Predictions of a model fitted to DFT for real and hypothetical materials (not calculations)

Sc3Y (Pm-3m), (100) surface by ML-r2SCAN => H adsorption energy (r2SCAN) -1.1 eV